{"formula": "RbGaS2", "sg": "I-42d", "xc": "ML-r²SCAN", "magnitude of dh [pC/N]": 0.00}
{"formula": "MgCd2S3", "sg": "I-4", "xc": "ML-r²SCAN", "magnitude of dh [pC/N]": 0.00}
{"formula": "La2TeS6", "sg": "P2_12_12_1", "xc": "ML-r²SCAN", "magnitude of dh [pC/N]": 0.08}
{"formula": "SiGe8Te2Se6S", "sg": "P1", "xc": "ML-r²SCAN+rVV10 and r²SCAN", "magnitude of dh [pC/N]": 13.71}
{"formula": "AgGa3As2Te2", "sg": "P-4m2", "xc": "ML-r²SCAN+rVV10 and r²SCAN", "magnitude of dh [pC/N]": 0.05}
{"formula": "AsP5", "sg": "Cm", "xc": "ML-r²SCAN+rVV10 and r²SCAN", "magnitude of dh [pC/N]": 2.84}
{"formula": "RaLaFeSnO6", "sg": "Pc", "xc": "ML-r²SCAN+U and HSE06", "magnitude of dh [pC/N]": 1.03}
{"formula": "Cd2VN3", "sg": "Cmc21", "xc": "ML-r²SCAN", "magnitude of dh [pC/N]": 2.55}
{"formula": "CrO3", "sg": "P63", "xc": "ML-r²SCAN", "magnitude of dh [pC/N]": 6.92}
{"formula": "Ga5C3N", "sg": "P6_3mc", "xc": "ML-r²SCAN", "magnitude of dh [pC/N]": 0.96}
{"formula": "Ag4HfS4", "sg": "Pm", "xc": "ML-r²SCAN+rVV10 and r²SCAN", "magnitude of dh [pC/N]": 2.33}
{"formula": "Ag2SiS3", "sg": "Cc", "xc": "ML-r²SCAN", "magnitude of dh [pC/N]": 2.04}
{"formula": "LiMgInSe3", "sg": "Cm", "xc": "ML-r²SCAN+rVV10 and r²SCAN", "magnitude of dh [pC/N]": 0.41}
{"formula": "Si3MnO4", "sg": "Pmn2_1", "xc": "ML-r²SCAN+U and HSE06", "magnitude of dh [pC/N]": 1.64}
{"formula": "Ag2ZnSiSe2S2", "sg": "C2", "xc": "ML-r²SCAN", "magnitude of dh [pC/N]": 0.46}
{"formula": "HoBS3", "sg": "Pna2_1", "xc": "ML-r²SCAN", "magnitude of dh [pC/N]": 1.97}